Approximate values: calculated results with some random noise added.

For reference, the approximate HSE06 hybrid DFT E_m in the (0 0 1) plane for interstitial B diffusion in ordered zincblende In0.5Ga0.5As (q = +1) is 0.77 eV.
Estimated upper-bound estimate of the three-dimensional migration energy barrier for diffusion of the Hf_Sn-V_Sn complex in rutile SnO2 (q = -4) (remark: r2SCAN's barrier changed by -0.36 eV from the smaller supercell to the larger, so it may not be converged in the cell's size) (approximate r2SCAN meta-GGA): 3.72 eV.
Question: For an interfacial Mg_Ge or Mg_Si defect in the Si0.5Ge0.5/Si(111) heterostructure (1.95×10¹⁴ per cm²) (remark: the alloy is an ordered stand-in), what is the impurity energy on the Si sublattice in the first atomic plane of Si0.5Ge0.5, referenced to the principal interfacial site in approximate r2SCAN meta-GGA? Answer: -0.04 eV.
Using approximate PBE0, we find that the binding energy E_b ((Hf_Al-N_O)[-2] formed from Hf_Al[-1] + N_O[-1], positive means attraction) for Hf on Al's site next to N on O's site in θ-Al2O3 (C2/m) is -0.2 eV.
The short answer is that the approximate r2SCAN meta-GGA E_seg (relative to bulk In0.5Ga0.5P) for substitutional Ge on the Ga or In site at the In0.5Ga0.5P/GaAs(001) heterointerface (1.56×10¹⁴ per cm²) is -0.11 eV.
Note on an orthorhombic ZnSb(010)/trigonal SrMg2Sb2(0001) stack: valence band offset (ZnSb relative to SrMg2Sb2) with approximate r²SCAN+rVV10 with HSE06 band edges is about -0.2 eV.
When interstitial Br diffusion in 4H-SiC (q = -1) is treated with approximate r2SCAN meta-GGA, the upper-bound estimate of the three-dimensional migration energy barrier is 1.83 eV.
The approximate r2SCAN meta-GGA data give the work of separation with slabs frozen at the interface geometry for the crystalline MoAlN2/a-ZrO2 interface, with 4.5 interfacial O atoms per nm² (remark: a learned potential made the glass) as 4.44 J/m^2.
System: diffusion of the N_O-V_O complex in α-quartz SiO2 (q = -1) (remark: At the highest saddle the closed shell isn't the lowest electronic state); functional: approximate r2SCAN meta-GGA; upper-bound estimate of the three-dimensional migration energy barrier: about 4.71 eV.
